crystal & theory & remark & n-type Schottky barrier [eV] \\
\hline
ML MoSe2/CoSi2(111) & ML-r²SCAN+rVV10 with HSE06 band edges & this method failed a lab check & 1.23 \\